Estimated by a model fitted to DFT

Formula	Theory	Remark	Result
Ir (111)–MnP-structured NiGe (111) interface	ML-predicted r²SCAN+rVV10	this method has passed no lab check, and failed one on pairs that react	reversible work per unit area to separate the interface into two free surfaces 3.72 J m-2
YCu5 (10-10) [P6/mmm]/InBi (001) [P4/nmm] stack	ML-predicted r²SCAN+rVV10	-	work per unit area to separate the interface into two free surfaces 1.29 J m-2